Surrogate-model predictions

MgPSe3(0001) [R-3] deposited on AlNbO4(001) [C2/m] | estimated r2SCAN+rVV10 | interface separation energy 0.24 J m-2
TiAl(110) [P4/mmm] deposited on Cr(110) [Im-3m] | estimated r2SCAN+rVV10 | interface separation energy 3.5 J m-2
HoMg(100) [Pm-3m] deposited on Li3P(0001) [P6_3/mmc] | estimated r2SCAN+rVV10 (remark: this method failed a lab check: work of separation) | interface separation energy 1.14 J m-2
HgCdTe2(100) [P-4m2] [zincblende (110)] deposited on SrHfO3(001) [Pnma] | estimated r2SCAN+rVV10 | interface separation energy 0.66 J m-2
Ag(111) [Fm-3m] deposited on ZnCr2O4(100) [Fd-3m] | estimated r2SCAN+rVV10 (remark: this method failed a lab check: work of separation) | interface separation energy 1.24 J m-2
HoHg(100) [Pm-3m] deposited on Ti8Se3(001) [C2/m] | estimated r2SCAN+rVV10 | interface separation energy 2.77 J m-2
Ta3AlC2(0001) [P6_3/mmc] deposited on ZrS2(0001) [P-3m1] | estimated r2SCAN+rVV10 (remark: this method failed a lab check: work of separation) | interface separation energy 2.12 J m-2
ScGe(010) [Cmcm] deposited on Cu2S(100) [P4_32_12] | estimated r2SCAN+rVV10 (remark: this method failed a lab check: work of separation) | interface separation energy 1.54 J m-2